Machine-learning estimates, not calculations

1. zinc-blende InP (space group F-43m, #216), pair made of a substitutional tantalum impurity at the indium site and a substitutional lanthanum impurity at the indium site: ML-HSE06 hybrid DFT binding energy (positive if they attract) (La_In(0) + Ta_In(+1) → La_In–Ta_In(+1)) 0.1 eV